## Ta2VC3 (Immm, orthorhombic), neutral C-site vacancy, C-rich conditions
ML-r²SCAN results
formation energy: 0.3 eV

## I4/mmm Bi2O2Se (112) on top of Fdd2 Au2O3 (010)
ML-r²SCAN+rVV10 with HSE06 band edges results
valence offset (film less substrate): 0.5 eV

## LaAl0.25Lu0.75O3/La0.5Y0.5ScO3 on Sr0.5Pb0.5Hf0.5Sn0.5O3(001)
an ML model of a dielectric-dependent hybrid with spin–orbit coupling results
remark: this method failed a lab check
electron barrier from the first layer into the second: -0.6 eV

## a-Ge31S8Sb12Se49
an ML model of a learned potential results
density: 4.5 g/cm³